Surrogate-model predictions

At the ML-estimated r2SCAN level, Al on interstitial sites with charge +1 in ZrO2 (monoclinic) shows a migration barrier of 2.45 eV.